Calculated results with some random noise added

We ran approximate hybrid DFT (HSE06) on As on N's site next to C on N's site in wurtzite GaN [P63mc] and found that its E_bind (As_N⁺ + C_N⁺ -> (As_N–C_N)²⁺, positive if bound) is 0.85 eV.